Approximate values: calculated results with some random noise added.

Going by approximate r2SCAN, the energy at the top of the highest solute-atom jump for migration of the P_{Si}–Va_{Si} pair in carborundum (F-43m, 3C, charge state +1) (remark: In r2SCAN the search met a form with two or more host atoms on other elements' sites, 3.4 eV under the path's top; The program warned of excitonic_instability at the lowest form or on the highest hop, so an electronic state may not be the lowest; At the highest saddle the closed shell isn't the lowest electronic state; If the spin changes on the way, to 2 unpaired electrons, the barrier in r2SCAN could be as low as 5.68 eV; If the spin changes on the way, to 2 unpaired electrons, the barrier in HSE06 could be as low as 6.40 eV) should be 6.45 eV.
For migration of the In_{Ge}–Va_{Ge} pair in germanium oxide (P4₂/mnm, rutile, charge state -5) (remark: The guest and the vacancy have formal charges of one sign, so they may repel, and be kept together only by the definition), approximate HSE06 gives the energy at the top of the highest solute-atom jump as 2.4 eV.
Approximate r2SCAN energy at the top of the highest solute-atom jump for migration of the Cl_{O}–Va_{O} pair in lithium metatantalate (R3c, rhombohedral, charge state +3) (remark: The guest and the vacancy have formal charges of one sign, so they may repel, and be kept together only by the definition): about 0.34 eV.
At the approximate r2SCAN level, the energy at the top of the highest solute-atom jump for migration of the Y_{In}–Va_{In} pair in indium monophosphide (F-43m, zinc-blende, charge state -3) is about 0.0 eV.
Note that the approximate HSE06 energy at the top of the highest solute-atom jump for migration of the Cu_{Zn}–Va_{Zn} pair in zinc monoselenide (F-43m, zinc-blende, charge state -3) (remark: The guest and the vacancy have formal charges of one sign, so they may repel, and be kept together only by the definition) is about 1.1 eV.
Checked the approximate HSE06 energy at the top of the highest solute-atom jump for migration of the Sc_{Al}–Va_{Al} pair in aluminium nitride (P6₃mc, wurtzite, charge state -3) and got 1.67 eV.
With exchange and correlation described by approximate r2SCAN, the energy at the top of the highest solute-atom jump for N migration by the vacancy mechanism in InGaAs2 (P-4m2, ordered zinc-blende, on As's site, paired with a vacancy of As, charge +1) is 2.3 eV.
For the energy at the top of the highest solute-atom jump of migration of the O_{F}–Va_{F} pair in yttrium(III) fluoride (Pnma, orthorhombic, charge state 0), approximate r2SCAN yields about 0.16 eV.
The approximate r2SCAN functional places the energy at the top of the highest solute-atom jump for migration of the Cl_{O}–Va_{O} pair in titanium(IV) oxide (I4₁/amd, anatase, charge state +3) (remark: The r2SCAN search in 96 sites also met a path whose top is at only about 1.5 eV) at about 1.20 eV.
The energy at the top of the highest solute-atom jump obtained with approximate r2SCAN for Fe migration by the vacancy mechanism in AlAs (F-43m, zinc-blende, on Al's site, paired with a vacancy of Al, charge -3, unpaired electrons: 5) is 0.8 eV.
[approximate HSE06] The energy at the top of the highest solute-atom jump for migration of the N_{S}–Va_{S} pair in tungsten(IV) sulfide (P6₃/mmc, bulk 2H, charge state -1) is about 3.42 eV.
For the energy at the top of the highest solute-atom jump of migration of the Cl_{O}–Va_{O} pair in gallia (C2/m, β-phase, charge state +1), approximate r2SCAN yields about 3.2 eV.
The energy at the top of the highest solute-atom jump for migration of the B_{In}–Va_{In} pair in indium sesquioxide (Ia-3, bixbyite, charge state -3), according to approximate HSE06, is about 2.5 eV.
Within approximate HSE06, the energy at the top of the highest solute-atom jump for migration of the W_{Sn}–Va_{Sn} pair in tin(IV) oxide (P4₂/mnm, rutile, charge state -2) comes to about 3.5 eV.
Property: energy at the top of the highest solute-atom jump; system: migration of the Zr_{Sn}–Va_{Sn} pair in tin(IV) oxide (P4₂/mnm, rutile, charge state -4); approximate HSE06 value: 4.2 eV.
Applied to migration of the Se_{Si}–Va_{Si} pair in carborundum (P6₃mc, 4H, charge state -2), approximate r2SCAN gives the energy at the top of the highest solute-atom jump as 4.39 eV.
Q: What is the approximate r2SCAN energy at the top of the highest solute-atom jump for migration of the B_{Ga}–Va_{Ga} pair in gallium monophosphide (F-43m, zinc-blende, charge state -3) (remark: The lowest form's or the saddle's largest moves, in the smaller cell and then in HSE06, add up to over 0.8 Å, so HSE06's value is less sure)? A: about 2.8 eV.
Modelling migration of the Y_{La}–Va_{La} pair in lanthanum(III) oxide (P-3m1, hexagonal, charge state -3) with approximate r2SCAN, one finds that the energy at the top of the highest solute-atom jump is 1.34 eV.
